formula, space group, theory, n_⊥c (λ = 589 nm)
rhombohedral Cs6Na15Ni2Ag3F34, R3c, ML-r2SCAN+U shifted to the HSE06 gap, 1.60
rhombohedral Rb3PtAl3O8, R-3m, ML-r2SCAN shifted to the HSE06 gap, 1.88
trigonal PbMnGeO6, P312, ML-r2SCAN shifted to the HSE06 gap, 2.64
hexagonal BaSbF5, P-62c, ML-r2SCAN+rVV10 shifted to the HSE06 gap, 1.67